Crystal, Symmetry, Method, G [GPa]
Mn3V2B, R-3m, ML-DFT (r2SCAN), 122
P7H6Cl2N2S, P-1, ML-r²SCAN+rVV10, 5.9